formula & theory & remark & per-atom formation energy [eV per atom] \\
\hline
amorphous Co70C30 (mass density 2.101 g cm⁻³) & ML-r2SCAN+rVV10 & a learned potential made the glass & 0.43 \\
amorphous Si15As43Te37S5 & ML-r2SCAN+rVV10 & a learned potential made the glass & 0.04 \\
amorphous W68Nb32 oxide & ML-r2SCAN+rVV10 & a learned potential made the glass & -2.36 \\
amorphous Si61Fe39 oxide & ML-r2SCAN+rVV10 & a learned potential made the glass & -2.70 \\